Surrogate-model predictions for real and hypothetical materials (not first-principles results):

non-crystalline Hf–Zr–Ba–O (24.6 at.% Hf, 6.2 at.% Zr, 3.8 at.% Ba and 65.4 at.% O)
functional: ML-r2SCAN+rVV10
remark: a learned potential made the glass
E-modulus: 125 GPa

non-crystalline GeSbS (atomic ratio Ge:Sb:S = 33:9:58)
functional: ML-r2SCAN+rVV10
remark: a learned potential made the glass
E-modulus: 24.0 GPa

non-crystalline GeTeSe (atomic ratio Ge:Te:Se = 31:12:57)
functional: ML-r2SCAN+rVV10
remark: a learned potential made the glass
E-modulus: 16.2 GPa

non-crystalline GaSbS (atomic ratio Ga:Sb:S = 5:20:75)
functional: ML-r2SCAN+rVV10
remark: a learned potential made the glass
E-modulus: 17.7 GPa

non-crystalline Ge–Al–O (22.7 at.% Ge, 12.8 at.% Al and 64.5 at.% O)
functional: ML-r2SCAN+rVV10
remark: a learned potential made the glass
E-modulus: 75 GPa

non-crystalline Sc–Si–Al–O (13.9 at.% Sc, 12.4 at.% Si, 11.3 at.% Al and 62.5 at.% O)
functional: ML-r2SCAN+rVV10
remark: a learned potential made the glass
E-modulus: 106 GPa

non-crystalline Zn–Si–Sn–W–O (21 at.% Zn, 8.9 at.% Si, 4.7 at.% Sn, 4.3 at.% W and 61.1 at.% O)
functional: ML-r2SCAN+rVV10
remark: a learned potential made the glass
E-modulus: 82 GPa

non-crystalline SiSeS (atomic ratio Si:Se:S = 42:46:12)
functional: ML-r2SCAN+rVV10
remark: a learned potential made the glass
E-modulus: 21.0 GPa

amorphous Hf42Si39Zr19 oxide
functional: ML-r2SCAN+rVV10
remark: a learned potential made the glass
E-modulus: 104 GPa

non-crystalline HfSiSbSe (atomic ratio Hf:Si:Sb:Se = 10:40:29:21)
functional: ML-r2SCAN+rVV10
remark: a learned potential made the glass
E-modulus: 49.7 GPa

non-crystalline P–Si–O (16.8 at.% P, 13.7 at.% Si and 69.5 at.% O)
functional: ML-r2SCAN+rVV10
remark: a learned potential made the glass
E-modulus: 56 GPa

non-crystalline Zn–In–O (39.2 at.% Zn, 8.6 at.% In and 52.2 at.% O)
functional: ML-r2SCAN+rVV10
remark: a learned potential made the glass
E-modulus: 93 GPa